ML-r2SCAN+rVV10 shifted to the HSE06 gap gives lanthanum tin telluride (La$_2$SnTe$_4$) (Cmcm) a birefringence at 589 nm of 0.4.